Surrogate-model predictions

crystal & functional & remark & work of separation [J m-2] \\
\hline
Au (001) in contact with MoN-terminated MoN (11$\bar{2}$0) (δ-MoN structure) & ML-estimated r2SCAN+rVV10 & this method has passed no lab check, and failed one on pairs that react & 2.56 \\
P63/mmc Ho(0001) on P63/mmc NiSb(0001) & ML-estimated r2SCAN+rVV10 & - & 3.64 \\